Estimated by a model fitted to DFT

compound; method; remark; work of separation W_sep [J/m²]
P4/mmm CoPt(001) on P-4m2 InGaAs2(001) [zincblende (100)]; estimated r2SCAN+rVV10; this method failed a lab check: work of separation; 3
Ag2F(10-10) [P-3m1] on Ag2BaS2(10-11) [P-3m1]; estimated r2SCAN+rVV10; this method failed a lab check: work of separation; 1.03
P63/mmc Sm(0001) on Pm-3m ScPt(110); estimated r2SCAN+rVV10; -; 2.51
Rb2Te(111) [Fm-3m] on KCuO2(110) [Cmcm]; estimated r2SCAN+rVV10; -; 0.38
Sn(101) [I41/amd] on Pt2Ge3(201) [Pnma]; estimated r2SCAN+rVV10; -; 1.53
Ni(111) [Fm-3m] on V(100) [Im-3m]; estimated r2SCAN+rVV10; -; 4.77
Cu(111) [Fm-3m] on HfC(100) [Fm-3m]; estimated r2SCAN+rVV10; -; 2.39
Re(0001) [P63/mmc] on LaOF(100) [P4/nmm]; estimated r2SCAN+rVV10; this method failed a lab check: work of separation; 1.12
film of V(110) on C49-structured TiSi2(010); estimated r2SCAN+rVV10; this method has passed no lab check, and failed one on pairs that react; 5
film of NiAl(110) on Ti-terminated Ti2AlC(0001); estimated r2SCAN+rVV10; this method has passed no lab check, and failed one on pairs that react; 4.23
P4/nmm BaHCl(001) on P42/mnm GeO2(100); estimated r2SCAN+rVV10; -; 0.56
SrTiO3(110) [Pm-3m] on CdTe(110) [F-43m]; estimated r2SCAN+rVV10; -; 0.39
film of Sr(001) on Mo2C(111); estimated r2SCAN+rVV10; this method has passed no lab check, and failed one on pairs that react; 1.92
I4/mmm Pt2Si(101) on Pnma TcP3(100); estimated r2SCAN+rVV10; this method failed a lab check: work of separation; 2.16
film of Zn(0001) on B-terminated MoB2(0001); estimated r2SCAN+rVV10; this method has passed no lab check, and failed one on pairs that react; 1.65
TmTl(110) [Pm-3m] on SrAg5(11-21) [P6/mmm]; estimated r2SCAN+rVV10; -; 1.81
ZnS(110) [F-43m] on Na3Sb(10-10) [P63/mmc]; estimated r2SCAN+rVV10; -; 0.45
NiGe(101) [Pnma] on ZrO2(110) [Fm-3m]; estimated r2SCAN+rVV10; this method failed a lab check: work of separation; 1.39
C(100) [Fd-3m] on NaInS2(10-14) [R-3m]; estimated r2SCAN+rVV10; -; 1.72
Nb(100) [Im-3m] on Ti4O5(100) [I4/m]; estimated r2SCAN+rVV10; -; 2.88
ScPt3(110) [Pm-3m] on La2TiO5(001) [Pnma]; estimated r2SCAN+rVV10; this method failed a lab check: work of separation; 2.12
CuAu3(110) [Pm-3m] on TaP(001) [I41md]; estimated r2SCAN+rVV10; -; 3.8
Nb3Se4(10-10) [P63/m] on NiTe2(0001) [P-3m1]; estimated r2SCAN+rVV10; -; 1.11
Pm-3m Ca3PN(100) on Fm-3m BaF2(110); estimated r2SCAN+rVV10; -; 0.86
SrTiO3(100) [Pm-3m] on Cu2ZnGeTe4(001) [I-4]; estimated r2SCAN+rVV10; -; 0.95
InSb(110) [F-43m] on Sr2TiO4(001) [I4/mmm]; estimated r2SCAN+rVV10; -; 0.43
P63/m Ti3Se4(10-10) on Pm-3n Nb3Pt(111); estimated r2SCAN+rVV10; -; 2.35
film of Fe(110) on Ti2N(111); estimated r2SCAN+rVV10; this method has passed no lab check, and failed one on pairs that react; 3.59
C2/m Lu2Si2O7(110) on Pnnm RuSb2(010); estimated r2SCAN+rVV10; -; 0.46
P4/mmm FePt(101) on P42/mnm SnO2(100); estimated r2SCAN+rVV10; this method failed a lab check: work of separation; 1.84
Pm-3m PrCd(111) on Fm-3m SrTe(100); estimated r2SCAN+rVV10; this method failed a lab check: work of separation; 0.77
Fm-3m PbSe(110) on Fm-3m Mg2Ge(110); estimated r2SCAN+rVV10; -; 1.2